Rough figures, taken from calculations and perturbed at random

Formula & Symmetry & System & Theory & Remark & Result \\
\hline
monoclinic HfO$_{2}$ & P2$_{1}$/c, monoclinic & complex of tantalum incorporated on the hafnium sublattice and lutetium incorporated on the hafnium sublattice & approximate HSE06 & - & (-/2-) CTL above the VBM 5.26 eV \\
monoclinic ZrO$_{2}$ & - & complex of the hydrogen interstitial and magnesium incorporated on the zirconium sublattice & approximate HSE06 & the host may rearrange around Mg_Zr–H_i(+1) & (+/-) CTL above the VBM 0.81 eV \\
GaAs & - & copper incorporated on the gallium sublattice & approximate HSE06 & - & (-/2-) CTL above the VBM 0.56 eV \\
4H-SiC & P6$_{3}$mc, hexagonal & complex of a silicon-site vacancy and a silicon-site vacancy & approximate HSE06 & v_Si–v_Si(-3) can rearrange into a lower defect; the host may rearrange around v_Si–v_Si(-3); v_Si–v_Si(-4) can rearrange into a lower defect; v_Si–v_Si(-4) may not be converged & (3-/4-) CTL above the VBM 3.21 eV \\
β-Ga2O3 & C2/m & C on O's site & approximate HSE06 & - & (4+/0) CTL above the VBM 2.4 eV \\
alpha-Al$_{2}$O$_{3}$ & R-3c, rhombohedral & complex of an aluminum-site vacancy and hafnium incorporated on the aluminum sublattice & approximate HSE06 & - & (+/0) CTL above the VBM 0.93 eV \\